Within ML-r²SCAN with HSE06's shift, a-WAlTiOx (W:Al:Ti = 53:24:23) (remark: a learned potential made the glass; this method failed a lab check) is found to have an estimated Tauc gap of 4.14 eV.
Within ML-r²SCAN+rVV10, amorphous Zr62Lu23B15 oxide (remark: a learned potential made the glass) is found to have a density ρ of 6.04 g/cc.
Within ML-r²SCAN+rVV10, Cs2BaTlGe2PSe8 (P21/m) (remark: without LO-TO splitting) is found to have a top zone-centre optical mode of 402 cm-1.
Within ML-r2SCAN, YScO2(O2) (Imma) is found to have an estimated band gap Eg of 3.51 eV.
Within ML-DD-RSH-CAM, V on Hf's site in HfSnSi2O7 (C2) (remark: further charges may be stable) is found to have a charge-state transition level (-/0) referenced to the VBM of 1.02 eV.
Within ML-r²SCAN+rVV10, As and Zn on each other's sites in Y2ZnAs2Se (R3m) (charge: 0) is found to have a formation energy of a pair of neighbouring anti-site defects of 3.26 eV.
Within ML-r2SCAN, the (212) surface plane of ZrRhPdCu intermetallic (Pmmm) is found to have a r²SCAN adsorption energy of O of -1.14 eV.
Within ML-r²SCAN+rVV10 with HSE06 band edges, P-6m2 InSe(0001) contacted by I4/m Nb5Se4(100) (remark: this method failed a lab check) is found to have an electron injection barrier of -0.25 eV.
Within ML-r²SCAN and HSE06, TlNpF5 (Immm) is found to have a low-frequency dielectric constant of 10.5.
Be vacancy in AgBeGaSe3 (Amm2) (in the growth that favours it most) was studied in ML-r²SCAN+rVV10 with HSE06 band edges (remark: further charges may be stable), where its formation energy with the Fermi level at midgap equals 0.10 eV.
Within ML-r2SCAN, Mg7Ga7Co2Sn3 intermetallic (Cmm2) is found to have a modulus of rigidity (G) of 35.4 GPa.
a-In–Ge–Sb–Se (6 at.% In, 15 at.% Ge, 29 at.% Sb and 50 at.% Se) was studied in ML-r²SCAN+rVV10 (remark: a learned potential made the glass), where its formation energy equals -0.17 eV/atom.
Within ML-r²SCAN with HSE06 band edges, TaNi2 on InAlAs2(110) (remark: this method failed a lab check) is found to have an electron injection barrier of 0.47 eV.
NaTbP2S6 (P-1) was studied in ML-HSE06, where its electronic part of the relative permittivity (εel) equals 4.89.
Within ML-r²SCAN with HSE06 band edges, a Mg5Ga2/InGaAs2(001) Schottky contact (remark: this method failed a lab check) is found to have an electron injection barrier of -0.24 eV.
Within ML-r2SCAN, a-Ag–Si–S (11 at.% Ag, 26 at.% Si and 63 at.% S) (remark: a learned potential made the glass) is found to have an ε(0) of 7.42.